Rough figures, taken from calculations and perturbed at random.

In approximate hybrid DFT (HSE06), the migration barrier (within the (0 0 1) plane) associated with Mo(i) diffusion in wurtzite GaN (#186, q=+2, unpaired electrons: 2) is 1.71 eV.
With exchange and correlation described by approximate hybrid DFT (HSE06), the segregation energy (from the interior of Si) for In substituting for Ge or Si at the Si0.75Ge0.25/Si(110) heterointerface (1.19 × 10¹⁴ atoms per square centimeter) (remark: the alloy is an ordered stand-in) is about -0.06 eV.
According to approximate r2SCAN+rVV10, the unrelaxed work of separation for the ZrS3 monolayer/Ag(110) interface equals 0.09 J/m².
Evaluating the binding energy (positive if they attract) (Fermi level at the valence band's top) for Mg on B's site next to O on N's site in h-BN (P63/mmc) with approximate hybrid DFT (HSE06) gives about 1.0 eV.
For Se in Ta at 600 K, the segregation energy at the deepest site expected from approximate DFT (r2SCAN) is about -2.6 eV.
